Output of a DFT surrogate for materials that may not exist:

ZrSn2S6 (P-3m1); ML-r2SCAN+rVV10; formation energy: -0.90 eV atom⁻¹
Sn8NaRb4TeI19 (P1); ML-HSEsol; high-frequency dielectric constant: 5.81
Na2Ge2Te3 (100) surface (P2_1/c); ML-r2SCAN+rVV10; ionization potential (IP): 4.18 eV
SnLa2Se (R-3m); ML-r2SCAN+rVV10; formation energy: -1.58 eV atom⁻¹
SrTi/amorphous Al2O3, with 2 interfacial O atoms per nm²; ML-DFT (r2SCAN) (remark: a learned potential made the glass; this method failed a lab check); effective gate work function φm,eff: 3.18 eV
V2Gd5O12 (P-1); ML-r2SCAN+U; formation energy: -3.44 eV atom⁻¹
Cr2TiB2 (I4/mmm); ML-DFT (r2SCAN); resistivity ρ at 300 K: 16.2 μΩ·cm
AgBiTi2O6 (C2/c); ML-DFT (r2SCAN); shear modulus: 22.2 GPa